Surrogate-model predictions for known or invented materials (not calculations)

La3RhOTe (P21/m)
functional: ML-r2SCAN+rVV10
predicted band gap: 0.00 eV

amorphous silicon boron aluminum oxynitride (Si0.69B0.22Al0.09O1.411N0.289)
functional: ML-r2SCAN+rVV10
remark: a learned potential made the glass
density: 2.29 g/cm³

amorphous Si0.51B0.23P0.19Al0.07Ox
functional: ML-r2SCAN+rVV10
remark: a learned potential made the glass
Young's modulus: 53 GPa

amorphous In0.46Te0.36Se0.18
functional: ML-r2SCAN
remark: a learned potential made the glass
static dielectric constant: 20.4

AsKS2 (P1), As-on-S antisite (As(S))
functional: ML-HSE06
remark: further charges may be stable
transition level above valence band (0/-1): 1.37 eV

cesium nickel oxide (CsNiO2) (I-42d)
functional: ML-r2SCAN+rVV10
mean lattice thermal conductivity with one isotope of each element at 300 K by the Boltzmann equation in r2SCAN: 2.70 W/(m K)

Ba2O4Si (P21/m)
functional: ML-r2SCAN and r2SCAN+rVV10
electronic permittivity: 3.09

amorphous Zr51Sr41Hf8 oxide
functional: ML-r2SCAN with HSE06's shift
remark: a learned potential made the glass; this method failed a lab check
predicted Tauc gap: 5.27 eV

Sc-doped Cu at 700 K
functional: ML-r2SCAN
free energy of segregation to grain boundaries: -0.80 eV

amorphous HfO2 covered by crystalline IrMo, with 7 interfacial O atoms per nm²
functional: ML-r2SCAN
remark: a learned potential made the glass
unrelaxed work of separation: 2.72 J/m²

Ba2BHO3 (I4mm)
functional: ML-r2SCAN
formation energy: -2.52 eV/atom

Ag5Au2Ga2 intermetallic (C2/m)
functional: ML-r2SCAN
formation energy: -0.02 eV/atom

LiMn2Ga2H2Cl9 (P21/m)
functional: ML-HSE06
predicted band gap: 4.95 eV

tungsten bismuth oxide (WBi2O6) (P21)
functional: ML-r2SCAN
hole mass: 4.4 m_e

CdO2 (Pa-3), at 300 K
functional: ML-r2SCAN
isotopically pure lattice thermal conductivity: 9.9 W/(m K)

AgCsHg2In2Te6 (P-1), (001) face
functional: ML-r2SCAN
ionization energy: 4.09 eV

As32Be16Ge8Sn7V (P-4)
functional: ML-HSEsol
remark: without LO-TO splitting
highest zone-center phonon frequency: 543 cm-1

CaAl2S4 (Fd-3m), Ca on Al's site
functional: ML-r2SCAN with HSE06 band edges
remark: further charges may be stable
transition level above valence band (0/-1): 0.75 eV

B2C7La4Se2 (Cmc21)
functional: ML-r2SCAN
shear modulus: 54 GPa

silver mercury aluminum sulfide (AgHg2AlS4) (I-42m), H in an interstitial position (H(i)), in the growth that favours it most
functional: ML-r2SCAN with HSE06 band edges
remark: further charges may be stable
formation energy with Fermi level in mid gap: 0.64 eV

P63/mmc Ru(10-11) on P63/mmc Ti2AlC(0001)
functional: ML-r2SCAN+rVV10
remark: this method failed a lab check
work of separation: 5.79 J/m²

CsO8P3 (P-3), Li in an interstitial position (Li(i))
functional: ML-DD-RSH-CAM
remark: further charges may be stable
transition level above valence band (+1/0): 8.17 eV

interface of YGaxLu1−xO3 (x = 0.25) with PbZrxHf1−xO3 (x = 0.75), coherently strained to (001)-oriented PbSnO3
functional: an ML model of a dielectric-dependent hybrid + spin-orbit coupling
remark: this method failed a lab check
electron barrier from the first layer into the second: -2.14 eV

interface of Ba0.5Sr0.5Zr0.25Sn0.75O3 with PbHfO3, coherently strained to (001)-oriented PbZrO3
functional: an ML model of a dielectric-dependent hybrid + spin-orbit coupling
remark: this method failed a lab check
hole barrier from the first layer into the second: -1.28 eV

La (P63/mmc), Al in dilute solid solution
functional: ML-r2SCAN
heat of solution from its element: -0.65 eV

Rh4Sn13 intermetallic (C2/m), (010) face
functional: an ML model of the study of adsorption in HSE06+D4 (starting from r2SCAN's structures)
adsorption energy of H by HSE06+D4: 0.00 eV

amorphous HfO2 covered by CrHf
functional: ML-r2SCAN
remark: a learned potential made the glass
unrelaxed work of separation: 3.68 J/m²

amorphous Hf0.74Ta0.21Zr0.05Ox
functional: ML-r2SCAN+rVV10
remark: a learned potential made the glass
density: 9.00 g/cm³

Fe7InMg3O19Zn (P1)
functional: ML-r2SCAN+U
shear modulus: 65 GPa

Ge3Ni10Sb3 (P-62m)
functional: ML-r2SCAN
shear modulus: 42.9 GPa

Si3N4 (10-10) (P31c)/CaCd2As2 (0001) (P-3m1) junction
functional: ML-r2SCAN+rVV10
remark: this method failed a lab check
work of separation: 1.59 J/m²

La2Ir2Zn intermetallic (C2/c), (10-1) face
functional: ML-RPBE
adsorption energy of O by RPBE: -1.62 eV